Machine-learning estimates, not calculations

We ran ML-r²SCAN+rVV10 on Cmcm SrSn(010) on Fd-3m Si(111) (remark: this method failed a lab check: work of separation) and found that its ideal work of separation (W_sep) is 1.51 J m⁻².
We ran ML-r²SCAN+rVV10 on CrSi2(10-10) [P6222] on a GaSb(110) [F-43m] substrate and found that its ideal work of separation (W_sep) is 1.97 J m⁻².